Estimated by a model fitted to DFT

compound & theory & W$_{sep}$ [J/m^2] \\
\hline
V$_{3}$S(110) [I-42m]/PtIn$_{2}$(110) [Fm-3m] interface & ML-predicted r2SCAN+rVV10 & 2.24 \\